Estimates, from a fitted model

Hint: K₄Co₃SNF₁₁ has an ML-estimated modulus of compression of 31.1 GPa. Hint: Ti₃Si₀.₈Ge₀.₂C₂ has an ML-estimated modulus of compression of 186 GPa. Hint: YFeSbO [P4/nmm] has an ML-estimated modulus of compression of 82 GPa. Hint: Au₀.₉₆Os₀.₀₄ has an ML-estimated modulus of compression of 201 GPa. Hint: Fe₀.₂Os₀.₈Se₂ has an ML-estimated modulus of compression of 152 GPa. Hint: Fe₃B₂F₁₂ has an ML-estimated modulus of compression of 29.6 GPa. Hint: CeCu₄Zn has an ML-estimated modulus of compression of 104 GPa. Hint: Co₇N₃ has an ML-estimated modulus of compression of 233 GPa. Hint: Li₀.₉₉₇Na₀.₀₀₃GaSiO₄ has an ML-estimated modulus of compression of 75 GPa.